Estimated by a model fitted to DFT

| formula | symmetry | system | theory | pair binding energy (isolated defects minus complex) for neutral pair from neutral constituents [eV] |
|---|---|---|---|---|
| monoclinic ZrO2 | P21/c | Ag on Zr's site next to N on O's site | estimated HSE | 3.96 |